# Learned estimates of DFT results for known or invented materials

Formula & Space group & System & Theory & Remark & Result \\
\hline
AgRh$_5$Si & Pmmn, orthorhombic & - & ML-PBEsol + SOC & - & electrical resistivity at 300 K 41 μΩ cm \\
Eu$_2$Ge$_4$K$_4$O$_{16}$U & P2$_1$2$_1$2, orthorhombic & point defect Eu$_{\mathrm{K}}$ & ML-HSE06 & further charges may be stable & (0/1-) thermodynamic transition level above the valence band edge 3.9 eV \\
GeTe2F12 & Pnnm & - & ML-HSE06 & - & ε$_{inf}$ 2.2 \\
O$_3$VZn & Pnma, orthorhombic & - & ML-r2SCAN+U & - & hole effective mass m$_p$* 3.2 m0 \\
BFr$_2$Pb & C2, monoclinic & temperature: 300 & ML-r2SCAN+rVV10 & - & κ$_L$ (avg., isotopically pure, 300 K, r2SCAN-BTE) 0.5 W m-1 K-1 \\
Al$_{12.8}$Ge$_{10.5}$Ta$_{10.5}$O$_{66.3}$ glass & - & - & an ML model of a learned potential & - & mass density (ρ) 4.6 g/cm^3 \\
itsiite (B$_2$Ba$_2$CaO$_{14}$Si$_4$) & - & - & ML-r2SCAN & - & CBM effective mass 0.5 m0 \\
C$_{10}$H$_8$ClAgN$_2$S & P-1, triclinic & - & ML-HSE06 & - & predicted bandgap energy 3.3 eV \\
amorphous Zn59In26Se15 oxide & - & - & ML-r2SCAN & a learned potential made the glass & dielectric constant κ (static) 14 \\
(001) K$_2$O$_4$W surface & C2/m, monoclinic & - & ML-r2SCAN & - & VBM depth below vacuum 6.9 eV \\
Mg$_{21.3}$Al$_{7.9}$Si$_{8.4}$Ti$_{4.2}$O$_{58.2}$ glass & - & - & an ML model of a learned potential & - & mass density (ρ) 2.9 g/cm^3 \\
Sc5Co2Te & I4/mcm & - & ML-r2SCAN & - & predicted bandgap energy 0.0 eV \\
orthorhombic Pd$_3$Te$_2$(010) on top of cubic NaCl(100) & - & - & ML-r2SCAN+rVV10 with HSE06 band edges & this method failed a lab check & barrier height Φ$_{Bn}$ 3.0 eV \\
Ga$_2$O$_4$Pb & Cmcm, orthorhombic & point defect Pb$_{\mathrm{Ga}}$ & ML-HSE06 & further charges may be stable & (1+/0) thermodynamic transition level above the valence band edge 1.4 eV \\
O$_2$Sc$_2$Se & I4/mmm, tetragonal & point defect V$_{\mathrm{O}}^{0}$, O-rich & ML-r2SCAN & - & defect formation enthalpy ΔH$_f$ 6.2 eV \\
amorphous Sn45Zn22Te21Al12 oxide & - & - & ML-r2SCAN & a learned potential made the glass & dielectric constant κ (static) 14 \\
BeW & P6$_3$/mmc, hexagonal & - & ML-r2SCAN & - & heat of formation 0.0 eV atom⁻¹ \\
In$_2$Sn$_3$Zr$_{10}$ & Pmm2, orthorhombic & - & ML-r2SCAN & - & Drude plasma frequency 2.4 eV \\
beta-O$_4$SrU & - & - & ML-r2SCAN & - & ε$_{inf}$ 4.3 \\
amorphous Si80Fe20 oxynitride with 20% N & - & - & an ML model of a learned potential & - & mass density (ρ) 2.7 g/cm^3 \\
Na2SO4 & Pnma & O migration by the vacancy mechanism, charge: -2, path: the easiest & ML-r2SCAN on a learned potential's paths & - & E$_{mig}$ 0.5 eV \\
(11-21) Pd$_5$Sc surface & P-62m, hexagonal & - & an ML model of the study of adsorption in HSE06 (starting from r2SCAN's structures) & - & O adsorption energy (HSE06) 0.1 eV \\
Ga$_2$InTm$_5$ & Ibam, orthorhombic & - & ML-r2SCAN & - & electrical resistivity at 300 K 126 μΩ cm \\
V4TeP2Se3 & Pmmm & - & ML-PBEsol + SOC & - & electrical resistivity at 300 K 94 μΩ cm \\
(001) Br$_6$CdU surface & C2/m, monoclinic & - & ML-r2SCAN+rVV10 & - & E$_{surf}$ 0.1 J/m² \\
AlW deposited on SiO$_2$ & - & - & ML-r2SCAN & a learned potential made the glass; this method failed a lab check & effective metal work function 4.0 eV \\
amorphous Hf70Al19Mg11 oxide & - & - & ML-r2SCAN & a learned potential made the glass & dielectric constant κ (static) 17 \\
C$_2$GaPTa$_4$ & P-6m2, hexagonal & - & ML-r2SCAN & - & predicted bandgap energy 0.0 eV \\
trigonal Nd$_2$O$_2$Se(0001)/tetragonal SnO(001) & - & - & ML-r2SCAN+rVV10 with HSE06 band edges & 4f levels left out & ΔE$_v$ (film relative to the substrate) -0.5 eV \\
(012) GaGePt surface & Pnma, orthorhombic & - & an ML model of the study of adsorption in HSE06+D4 (starting from r2SCAN's structures) & - & E$_{ads}$(H) from HSE06+D4 -0.2 eV \\
Bi$_4$Ge$_{15}$Li$_{12}$O$_{42}$ & Pmmn, orthorhombic & - & ML-r2SCAN & - & ε$_{inf}$ 3.6 \\
tetragonal DyZr3Ir2 & I4/mmm & - & ML-r2SCAN & 4f levels left out & predicted bandgap energy 0.0 eV \\